A fitted model's guesses

ML-r2SCAN gives amorphous Si0.87La0.1Sr0.03O1.169N0.501 (remark: a learned potential made the glass) a formation energy of -2.4 eV/atom.
ML-r2SCAN+rVV10 predicts that the RbF(100) [Fm-3m]/SnNb2O6(001) [C2/c] interface (remark: this method failed a lab check) has a work of separation of 0.6 J/m².
ML-r2SCAN+rVV10 predicts that H38C28N4O5 (Pna2_1, No. 33) has a mean electron mass of 13 m_e.
ML-r2SCAN gives Al2LaO6Y (Pmc2_1, No. 26) an electronic permittivity of 4.1.
ML-r2SCAN+U gives Fe6OCu11 (Cm) (remark: without LO-TO splitting) a top optical phonon of 390 cm-1.
ML-r2SCAN gives Al3Cu6Li (R-3m, No. 166) an energy of formation of -0.2 eV/atom.
ML-r2SCAN+rVV10 predicts that U4IrTeSe2 (P2/m) has a bulk modulus of 75 GPa.
ML-r2SCAN gives amorphous Ni44Si39Nb17 (remark: a learned potential made the glass) a density of 7.0 g/cm³.
ML-r2SCAN predicts that AgBiHfO6Ti (C2/m, No. 12) has a static permittivity of 43.
ML-r2SCAN+rVV10 with HSE06 band edges predicts that the Zr-terminated SrZrO3(010)/Co(0001) interface has an electron barrier of 2.1 eV.
ML-r2SCAN predicts that C2Ge21Mn6Zr5 (Pm-3, No. 200) has an energy of formation of -0.2 eV/atom.
ML-r2SCAN+rVV10 with HSE06 band edges predicts that R-3m Ba2NF(0001) on Cmcm BaZnOS(011) has a valence offset (film less substrate) of 1.4 eV.
ML-r2SCAN+U gives ScMg3O9 (P-1) an energy of formation of -1.9 eV/atom.
ML-r2SCAN predicts that the (310) surface of BaTaO3 (Pm-3m) has a work function of 2.3 eV.
ML-HSE06 with spin-orbit coupling predicts that Ba2CuLuO4 (P4/mmm, No. 123) has a predicted band gap of 3.5 eV.
ML-r2SCAN predicts that AuMgYZn (F-43m, No. 216) has a predicted band gap of 0.0 eV.